Machine-learning estimates for possibly hypothetical materials (not calculations)

crystal	functional	remark	density [g/cm³]
amorphous 48.1Nb2O5·51.9SiO2	ML-r2SCAN+rVV10	a learned potential made the glass	3.46
amorphous 68ZrO2·32SrO	ML-r2SCAN+rVV10	a learned potential made the glass	5.04
amorphous Co91P9	ML-r2SCAN meta-GGA	a learned potential made the glass	8.56
amorphous Sn68Co10Sb22	ML-r2SCAN+rVV10	a learned potential made the glass	6.41
amorphous Zr60Ti40	ML-r2SCAN meta-GGA	a learned potential made the glass	5.85
amorphous Sc54Al26B20	ML-r2SCAN meta-GGA	a learned potential made the glass	3.02
amorphous 67.3Ta2O5·25La2O3·7.7ZrO2	ML-r2SCAN+rVV10	a learned potential made the glass	7.38
amorphous 77.5SiO2·12.4Al2O3·10.1ZnO	ML-r2SCAN+rVV10	a learned potential made the glass	2.51
amorphous In35Te46Se19	ML-r2SCAN+rVV10	a learned potential made the glass	5.62
amorphous Sb25Se37S38	ML-r2SCAN+rVV10	a learned potential made the glass	4.18
amorphous W0.6Zr0.4O1.04N1.04	ML-r2SCAN+rVV10	a learned potential made the glass	7.27
amorphous 56Ta2O5·29Y2O3·15Nb2O5	ML-r2SCAN+rVV10	a learned potential made the glass	6.75
amorphous Hf42Al33Mg25 oxide	ML-r2SCAN+rVV10	a learned potential made the glass	6.40
amorphous 74La2O3·26Ta2O5	ML-r2SCAN+rVV10	a learned potential made the glass	6.85
amorphous Bi10Se90	ML-r2SCAN+rVV10	a learned potential made the glass	4.61
amorphous 88.7Al2O3·11.3GeO2	ML-r2SCAN+rVV10	a learned potential made the glass	3.34